Approximate values from a learned model for known or invented materials (not calculations).

| formula | space group | theory | result |
|---|---|---|---|
| K₆Ba₂Ca₄U₃O₁₈ | P1̄, No. 2 | ML-r²SCAN+rVV10 | electron density-of-states effective mass 34 m₀ |
| YTiCo3 | P3m1 | ML-r²SCAN | maximum magnetic moment on an individual atom 1.74 μ_B |
| SrZnOSe | P6₃mc, No. 186 | ML-r²SCAN | single-crystal elastic constant C13 37 GPa |
| C₂H₁₀Ca₂N₂O₄ | C2/c, No. 15 | ML-r²SCAN+rVV10 | energy separation to the next conduction band 0.54 eV |
| La₆Ni₂Pt | Immm, No. 71 | ML-r²SCAN | √⟨v_F²⟩ 2.12 ×10⁵ m/s |
| SrAgSe₂ | P4/nmm, No. 129 | ML-r²SCAN+rVV10 | maximum phonon wavenumber 212 cm-1 |
| GdB₂O₄Cl | P4/mmm, No. 123 | ML-r²SCAN | vibrational free energy F_vib at T = 100 K 97.0 meV/atom |
| rhombohedral PdCoO₂(0001) on top of hexagonal Mo₃Te₄(101̄0) | - | ML-r²SCAN+rVV10 | CPD -0.20 eV |
| scandium monotelluride | R3̄m, No. 166 | ML-r²SCAN+rVV10 | predicted Eg (with SOC) 0.01 eV |
| Ba₃AgAl₄ | Pmmn, No. 59 | ML-r²SCAN | Poisson's ratio 0.310 |
| Li₂NiO₂ | Immm, No. 71 | ML-r²SCAN with spin–orbit coupling | valence-band spin-splitting energy 0.00 meV |
| CaRhAl₄ | Pmma, No. 51 | ML-r²SCAN | reflectance at 650 nm 55.8 % |